Output of a DFT surrogate for real and hypothetical materials

When Ca2Au2Al15 [R-3m] is calculated with ML-r2SCAN, the interband contribution to ε_2 at 2 eV is 31.0.

We ran ML-r2SCAN on NpCu3Zn2 [P4/mmm] and found that its interband contribution to ε_2 at 2 eV is 14.1.

When IrRu4Pt4Rh [P6_3mc] is calculated with ML-r2SCAN, the interband contribution to ε_2 at 2 eV is 34.4.

We ran ML-r2SCAN on Ba2Mg2Ge [Immm] and found that its interband contribution to ε_2 at 2 eV is 15.1.

When Mg3Zn3Co8Sn10Os12 [F-43m] is calculated with ML-r2SCAN, the interband contribution to ε_2 at 2 eV is 23.1.

When NbZr2Si [Cmcm] is calculated with ML-r2SCAN, the interband contribution to ε_2 at 2 eV is 23.1.

When Zr4As3 [I-43d] is calculated with ML-r2SCAN, the interband contribution to ε_2 at 2 eV is 16.0.

We ran ML-r2SCAN on CrIrZnRh [Pmmm] and found that its interband contribution to ε_2 at 2 eV is 32.5.

We ran ML-r2SCAN on Al4VO3 [Pmmm] and found that its interband contribution to ε_2 at 2 eV is 14.7.

We ran ML-r2SCAN on SrLa4ScZn12 [P6/mmm] and found that its interband contribution to ε_2 at 2 eV is 17.1.

We ran ML-r2SCAN+rVV10 on Sr3Rh2Y2Cr4 [P-3m1] and found that its interband contribution to ε_2 at 2 eV is 13.1.

We ran ML-r2SCAN on La2Cu2Re [C2/m] and found that its interband contribution to ε_2 at 2 eV is 21.7.

When Ba2InGa3 [Cm] is calculated with ML-r2SCAN, the interband contribution to ε_2 at 2 eV is 30.3.

When NaAu2In [Pnma] is calculated with ML-r2SCAN, the interband contribution to ε_2 at 2 eV is 15.9.

When Au5Si [Amm2] is calculated with ML-r2SCAN, the interband contribution to ε_2 at 2 eV is 18.8.

When Ac2IrPt4Ga3 [P-4m2] is calculated with ML-r2SCAN, the interband contribution to ε_2 at 2 eV is 16.8.

When La2Sb2In [Cmmm] is calculated with ML-r2SCAN, the interband contribution to ε_2 at 2 eV is 15.8.

We ran ML-r2SCAN on Cu3ZnGa3 [R-3m] and found that its interband contribution to ε_2 at 2 eV is 23.4.

We ran ML-r2SCAN on Zn2O3 [Cmmm] and found that its interband contribution to ε_2 at 2 eV is 3.00.

We ran ML-r2SCAN on Ta4V2C [Fd-3m] and found that its interband contribution to ε_2 at 2 eV is 27.5.

When Sc6P5Te [C2/m] is calculated with ML-r2SCAN, the interband contribution to ε_2 at 2 eV is 12.0.

We ran ML-r2SCAN+rVV10 on BaSrNiTi [R3m] and found that its interband contribution to ε_2 at 2 eV is 11.8.

When Cu2Ga2Al [Pmmn] is calculated with ML-r2SCAN, the interband contribution to ε_2 at 2 eV is 35.8.

When Fe2CuAu3 [P4/mmm] is calculated with ML-r2SCAN, the interband contribution to ε_2 at 2 eV is 13.5.